| Compound | Symmetry | Case | Theory | E_vac − E_VBM [eV] |
|---|---|---|---|---|
| SrNb2O6 | C2/m, monoclinic | (001) face, from the bulk band edges | ML-HSE | 6.2 |